Machine-learning estimates, not calculations

Ba₂BiSbO₆ (0001) (R3̄) covered by Fe (110) (Im3̄m) by estimated r2SCAN+rVV10 (remark: this method failed a lab check: work of separation) => ideal work of separation (W_sep) 0.6 J/m2
SrMg₂Sb₂ (101̄1) (P3̄m1) covered by ZrN (100) (Fm3̄m) by estimated r2SCAN+rVV10 (remark: this method failed a lab check: work of separation) => ideal work of separation (W_sep) 0.9 J/m2
TiC (100) (Fm3̄m) covered by Cu (100) (Fm3̄m) by estimated r2SCAN+rVV10 => ideal work of separation (W_sep) 2.4 J/m2
R-3m KNdS2(10-14) on P-4m2 AlInP2(100) [zincblende (110)] by estimated r2SCAN+rVV10 => ideal work of separation (W_sep) 0.6 J/m2
TiTe₂ (0001) (P3̄m1) covered by HfRu (100) (Pm3̄m) by estimated r2SCAN+rVV10 => ideal work of separation (W_sep) 2.3 J/m2
Tl (0001)/Zr-terminated orthorhombic perovskite-type SrZrO₃ (101) stack by estimated r2SCAN+rVV10 (remark: this method failed a lab check: a work of adhesion's change between two substrates) => separation work 0.6 J/m2
OsAl₂ (101) (I4/mmm) covered by HoMg (110) (Pm3̄m) by estimated r2SCAN+rVV10 (remark: this method failed a lab check: work of separation) => ideal work of separation (W_sep) 3 J/m2
MnF₂ (100) (P4₂/mnm) covered by LuPd (110) (Pm3̄m) by estimated r2SCAN+rVV10 (remark: this method failed a lab check: work of separation) => ideal work of separation (W_sep) 2.1 J/m2
PtGe₂ (101) (Pnnm) covered by MoB (001) (I4₁/amd) by estimated r2SCAN+rVV10 => ideal work of separation (W_sep) 2.8 J/m2